Estimates, from a fitted model

Columns: ML-estimated lattice constant a [Å]; ML-estimated volume per atom [Å³/atom]; ML-estimated linear thermal expansion coefficient [10⁻⁶/K]
YNi4P12 [Im-3]: 8.4, 14.72, 9.3
CaTi0.95Zr0.05O3 [Pm-3m]: 4.04, 11.40, 10.8
Fe0.7Cu0.3Al2O4 [Fd-3m]: 8.6, 9.60, 6.2
Ca4N [Pm-3m]: 4.78, 31.8, 22.0
Fe3Sn2S1.3Se0.7 [R-3m]: 5.74, 16.83, 15.4
Cd2Se4Sn [I-4]: 5.97, 28.1, 8.9
GaTl2ClO4 [P4/mmm]: 5.48, 16.50, 10.9
Sr0.87Y0.13TiO3 [Pm-3m]: 4.04, 11.96, 10.0
Be2SiSnAs4 [I-4]: 5.48, 20.2, 6.1
RbRu2Pb3O9 [P63/mmc]: 6.3, 15.61, 17.6
SmGe4Pt6 [P-6m2]: 7.9, 16.72, 11.2
ErCuSn [P63mc]: 4.53, 20.9, 13.4
Na2HfF6 [P-31m]: 5.75, 13.39, 22.8
Zn11C2N10 [P42/mnm]: 7.8, 12.13, 11.4
Ba2ErAsO6 [Fm-3m]: 8.5, 14.04, 8.8
Cs2Pb(IO2)2 [I4/mmm]: 7.1, 26.9, 31.1
CaB2Fe3 [P6/mmm]: 5.39, 11.82, 11.3
Ca2FeAlSbO3 [P4/nmm]: 3.94, 14.89, 14.9
Tl6TeSe6 [R-3]: 10.7, 29.3, 22.3
Mg5Bi3O [I4/mcm]: 5.17, 22.9, 18.6
TaGd3 [Pm-3m]: 4.53, 28.7, 10.1
SrAlGeF [P3m1]: 4.05, 20.2, 16.4
Mg2Se0.8S0.2 [P63/mmc]: 5.28, 21.4, 19.9
Al1.02Fe0.834Cu0.1095Au0.0365 [Pm-3m]: 3.11, 12.74, 13.2
Pt5GaGe [P4/mmm]: 3.93, 15.11, 11.1
CuRh [Pm-3m]: 3.09, 12.83, 11.6
Rb2SnF6 [Fm-3m]: 7.1, 17.25, 29.6
VAg3S4 [P-43m]: 6.25, 24.2, 13.4
Zr2Cu2Eu [P42/mnm]: 6.4, 21.8, 13.2
V3InP5O19 [P63]: 10.1, 12.33, 8.3
HoB3 [Pm-3m]: 5.12, 11.00, 7.0
PrFeGe [P4/nmm]: 4.14, 20.2, 12.2